Read every value below as a machine-learned estimate of what the stated method would give, not as a calculation or measurement. Some random noise has been added.

The interfacial work of separation obtained with ML-r²SCAN for the Cd (0001)/CoSi (110) (FeSi structure) interface after the addition of Ti at an areal density of 6.2 nm^-2 (remark: not checked against measurements) is 1.6 J m⁻².
The ML-r²SCAN value of the relaxed separation work (lower of the values for leaving the impurity on the film or on the substrate) for the TiN (001)-on-Ru-terminated RuSi (111) (caesium chloride structure) interface carrying 1.2e15 atoms/cm² of Cl (remark: not checked against measurements) is about 1.1 J m⁻².
The ML-r2SCAN+rVV10 data give the work of separation (relaxed, with the impurity staying on whichever surface gives the lower energy) for a film of Ag (001) on Ti-terminated Ti5Si3 (0001) (Mn5Si3 structure) with an amount of P equivalent to 1/4 ML at the interface (remark: this method has passed no lab check, and failed one on pairs that react) as about 1.8 J m⁻².
Checked the ML-r²SCAN work of adhesion (energy per area to part the interface into relaxed surfaces, leaving the impurity where the energy is lower) for an interface holding C at 5.8 atoms per nm² between Pt (001) and PtCoO2 (01-12) (delafossite structure) (remark: not checked against measurements) and got about 1.7 J m⁻².
The ML-r²SCAN data give the film-substrate work of separation (including relaxation, with the impurity remaining on the surface where it is more stable) for the Bi (0001)-on-Sc2O3 (110) (bixbyite structure) interface carrying C at 2.9 atoms per nm² (remark: not checked against measurements) as about 0.3 J m⁻².
For the relaxed adhesion energy (work per area to split the interface, minimized over which surface keeps the impurity) of the Co (0001)/TaN (110) (rock salt structure) stack with 11.0 atoms/nm² of O between the layers (remark: this method has passed no lab check, and failed one on pairs that react), ML-r2SCAN+rVV10 yields about 1.0 J m⁻².
The entry for Bi (0001) on OsB2 (110) (ruthenium diboride structure) with 1.2e15 atoms/cm² of B between them (remark: not checked against measurements) records the ML-r²SCAN relaxed separation work (lower of the values for leaving the impurity on the film or on the substrate) as 0.8 J m⁻².
The entry for the Sn (100)/CaF2 (111) (fluorite structure) stack with an amount of B equivalent to 0.42 ML between the layers (remark: this method failed a lab check: a work of adhesion's change between two substrates) records the ML-r2SCAN+rVV10 interfacial work of separation as 0.4 J m⁻².
ML-r2SCAN+rVV10 predicts the relaxed work of separation (impurity left on the energetically preferred surface) for Au (111) deposited over F at 6.3 atoms per nm² on ReO3 (110) (rhenium trioxide structure) (remark: this method has passed no lab check, and failed one on pairs that react) to be 0.25 J m⁻².
Here the work of separation (relaxed separated slabs minus the joined interface, per unit area, with the impurity on its preferred side) for TiN (001) on VB (101) (CrB structure) with O at 1.5 atoms per nm² where the two meet (remark: not checked against measurements) is given by ML-r²SCAN as 2.5 J m⁻².
